Within ML-HSE06+SOC, the InAs0.75P0.25/AlAs0.125Sb0.875 heterojunction (substrate: InAs(001)) (remark: this method failed a lab check) is found to have a conduction band offset Ec(AlAs0.125Sb0.875) − Ec(InAs0.75P0.25) of 1.23 eV.